At the ML-r²SCAN level, the (110) surface of LiRhC2O6 [C2/c] shows an ionization potential of 6.6 eV.

According to ML-r2SCAN+rVV10, the (2̄13) triclinic LuLiOSe surface [P1̄] has an ionization potential of 5.2 eV.